In place of calculations or measurements, all entries below give a machine-learned model's estimate of what the named method would yield. Some random noise has been added.

Property: segregation energy; system: the tungsten interstitial at the interface that SiGe (110) forms with Mo$_{3}$Ge (A15) (remark: an idealized interface); surrogate r2SCAN meta-GGA value: -3.1 eV.
In the surrogate r2SCAN meta-GGA description of an interstitial palladium atom at the interface of YCu$_{2}$ on SiGe (001) (remark: an idealized interface), the energy of segregation (dopant at the optimal interface site minus dopant in the semiconductor) is -2.3 eV.
As for a layer of Cu (111) on a substrate of WSi$_{2}$ (001) with a sheet density of 1.1e15 carbon atoms per cm² sandwiched between them (remark: this method has passed no lab check, and failed one on pairs that react), the work of separation (relaxed separated slabs minus the joined interface, per unit area, with the impurity on its preferred side) with surrogate r²SCAN+rVV10 comes out at 1.7 J m⁻².
Property: pair binding energy (neutral defects, energy cost of separating the pair); system: a Sn–Fe defect pair (Sn_Ga–Fe_i) in zinc-blende gallium monoarsenide; surrogate HSE06 hybrid DFT value: about 0.53 eV.
Applied to a nearest-neighbor O_Ge–Li_Ge pair in zinc-blende Si0.5Ge0.5 (F-43m, ordered alloy), surrogate HSE06 hybrid DFT gives the binding energy of the complex for neutral pair from neutral constituents (isolated defects minus complex) as 2.6 eV.
For the binding energy (positive if they attract) (between neutral defects) of the Pt(i)–P(S) center in zinc-blende ZnS (No. 216), surrogate HSE06 hybrid DFT yields 2.8 eV.
In the case of Mo on Ga's site next to N on Sb's site in zinc-blende GaSb (F-43m), the binding energy (neutral pair from neutral constituents, positive means attraction) from surrogate HSE06 hybrid DFT is about 1.65 eV.
With surrogate HSE06 hybrid DFT, the binding energy (positive if they attract) (between neutral defects) for Be on Si's site next to Sb on Si's site in diamond cubic Si (Fd-3m) is 2.0 eV.
With surrogate r2SCAN meta-GGA, the impurity-modified work of separation for an overlayer of Cu$_{3}$Au (111) on AlF$_{3}$ (10-10) with 3.3e14 hydrogen atoms per square centimetre at the buried interface (remark: not checked against measurements) is 0.2 J m⁻².
We consider the Na (bcc)/Si (001) interface with substitutional arsenic on the Si site (remark: an idealized interface), for which the surrogate r2SCAN meta-GGA interfacial segregation energy (energy at the preferred interface site, taking the semiconductor interior as zero) is about -1.8 eV.
If surrogate r2SCAN meta-GGA is used for Ag (001) on MgF$_{2}$ (110) with sulfur at an areal density of 10.1 nm^-2 trapped beneath the film (remark: not checked against measurements), the resulting work of separation is about 0.1 J m⁻².
The surrogate HSE06 hybrid DFT functional places the pair binding energy (energy cost of separating the pair) for neutral defects for Bi on the O site complexed with an interstitial Al atom (Bi$_{O}$–Al$_{i}$) in IGZO (InGaZnO$_{4}$) (P2/m, alloy with ordered site occupancy) at 0.87 eV.
Surrogate r²SCAN+rVV10 relaxed work of adhesion for a film of Ru (0001) on PdCoO$_{2}$ (01-12) with carbon at a dose of 1.3e15 cm^-2 at the interface (remark: this method has passed no lab check, and failed one on pairs that react): 2.20 J m⁻².
Entry for diamond cubic Si (Fd-3m) containing the Ni_i defect attached to the Se4V cluster: surrogate HSE06 hybrid DFT capture energy (drop in energy on adding one neutral interstitial to the neutral cluster) = about 0.8 eV.
Result for the As-Re pair (As(O)–Re(Hf)) in o-HfO2 (Pca21), surrogate HSE06 hybrid DFT level, binding energy (positive if they attract) (between neutral defects): about 2.4 eV.
Q: What is the surrogate HSE06 hybrid DFT binding energy (positive if they attract) (between neutral defects) for the Cr_{Ge}-Cl_{Ge} complex in Ge? A: 1.8 eV.
When a defect pair of a N interstitial and Te incorporated on the O sublattice (Nᵢ–Te_O) in θ-aluminium oxide is treated with surrogate HSE06 hybrid DFT, the complex binding energy (isolated defects minus complex) for neutral defects is 1.2 eV.
